Neural-network predictions for materials that may not exist (not first-principles results)

an ML model of a dielectric-dependent hybrid + SOC gives CaHfO3/SrTiO3 on KNbO3(001) (remark: this method failed a lab check) a conduction-band edge of SrTiO3 above that of CaHfO3 of -2.57 eV.

an ML model of a dielectric-dependent hybrid + SOC predicts that the PbSnO3/YSc0.25Al0.75O3 heterojunction grown on LaAlO3(001) (remark: this method failed a lab check) has a valence-band edge of PbSnO3 above that of YAl0.75Sc0.25O3 of 0.92 eV.

ML-HSE06 on a learned potential's paths gives migration of the arsenic interstitial in Ag3Si5As6 (space group I-43m, cubic) (path: the easiest) a migration barrier Em of 0.52 eV.

ML-DFT-r2SCAN predicts that KCeCuTe3(010) (space group Cmcm, orthorhombic) has a surface formation energy of 0.20 J m⁻².